compound; method; remark; ideal work of separation (W_sep) [J/m²]
molybdenum diboride (10−14) (rhombohedral molybdenum diboride type) covered by ruthenium(0001); ML-r2SCAN+rVV10; this method failed a lab check; 4.40